Estimates for ideal, clean interfaces

With ML-predicted r²SCAN+rVV10, we obtain for TiAl(101) on top of tungsten carbide-structured TaN(10−10) (remark: this method has passed no lab check, and failed one on pairs that react) a work of separation of 3.05 J/m².

With ML-predicted r²SCAN+rVV10, we obtain for R-3m KHoS2(10-14) on R-3m KPrO2(10-14) a work of separation of 0.81 J/m².

With ML-predicted r²SCAN+rVV10, we obtain for Pm-3m YbIn(100) on I-4 Zr3Te(100) a work of separation of 2.31 J/m².

Calculations on Pnma SrRuO3(010) on P4/mmm NbRu(101) with ML-predicted r²SCAN+rVV10 yield a work of separation of 4.67 J/m².

Calculations on Cmcm CrB(010) on P-6m2 ZrTe(11-20) with ML-predicted r²SCAN+rVV10 yield a work of separation of 2.66 J/m².

Calculations on Fm-3m Ca(111) on R-3m RbLuS2(0001) with ML-predicted r²SCAN+rVV10 (remark: this method failed a lab check: work of separation) yield a work of separation of 0.17 J/m².

Calculations on the β-W(100)/cubic TiC(100) interface with ML-predicted r²SCAN+rVV10 yield a work of separation of 4.2 J/m².

With ML-predicted r²SCAN+rVV10, we obtain for the tetragonal AlGaAs2(100) [zincblende (110)]/tetragonal AgInS2(110) interface a work of separation of 1.63 J/m².

With ML-predicted r²SCAN+rVV10, we obtain for the α-Th(100)/cubic PtAl(111) interface a work of separation of 4.03 J/m².

With ML-predicted r²SCAN+rVV10, we obtain for P-6m2 WC(11-20) on Fd-3m ZnGa2O4(111) (remark: this method failed a lab check: work of separation) a work of separation of 3.29 J/m².

With ML-predicted r²SCAN+rVV10, we obtain for the hexagonal NbSi2(10-10)/CsCl-type NdCd(110) interface a work of separation of 2.66 J/m².

Calculations on the tetragonal ZrO2(100)/tetragonal FeGa3(101) interface with ML-predicted r²SCAN+rVV10 yield a work of separation of 1.44 J/m².

Calculations on the tetragonal Mo5Ge3(110)/tetragonal YB4(001) interface with ML-predicted r²SCAN+rVV10 yield a work of separation of 3.45 J/m².

With ML-predicted r²SCAN+rVV10, we obtain for the trigonal Ti6O(10-10)/tetragonal CuBSe2(103) interface (remark: this method failed a lab check: work of separation) a work of separation of 3.3 J/m².

With ML-predicted r²SCAN+rVV10, we obtain for F-43m NiMnSb(110) on Fm-3m RbH(110) (remark: this method failed a lab check: work of separation) a work of separation of 1.11 J/m².

Calculations on Pt3Sn(111) on ZrC(110) (rock salt structure) with ML-predicted r²SCAN+rVV10 (remark: this method has passed no lab check, and failed one on pairs that react) yield a work of separation of 3.88 J/m².

Calculations on the cubic Ir(111)/emplectite BiCuS2(001) interface with ML-predicted r²SCAN+rVV10 (remark: this method failed a lab check: work of separation) yield a work of separation of 2.01 J/m².

With ML-predicted r²SCAN+rVV10, we obtain for the rhombohedral Bi3Se4(0001)/hexagonal Nb4AlC3(0001) interface a work of separation of 3.05 J/m².

Calculations on Cmcm CaTi2O4(021) on P63/mmc Tl(0001) with ML-predicted r²SCAN+rVV10 yield a work of separation of 1.65 J/m².

With ML-predicted r²SCAN+rVV10, we obtain for the hexagonal Re(10-11)/tetragonal SnO(001) interface (remark: this method failed a lab check: work of separation) a work of separation of 1.75 J/m².

With ML-predicted r²SCAN+rVV10, we obtain for Co(0001) on GaN(11−20) (wurtzite structure) (remark: this method failed its lab check) a work of separation of 2.4 J/m².

With ML-predicted r²SCAN+rVV10, we obtain for the cubic TaIr3(111)/oP10-CrB4(001) interface a work of separation of 5.08 J/m².

Calculations on the CsCl-type TmTl(111)/cubic SrF2(111) interface with ML-predicted r²SCAN+rVV10 (remark: this method failed a lab check: work of separation) yield a work of separation of 0.78 J/m².

With ML-predicted r²SCAN+rVV10, we obtain for the hexagonal MnSb(10-11)/tetragonal AgGaSe2(110) interface (remark: this method failed a lab check: work of separation) a work of separation of 0.96 J/m².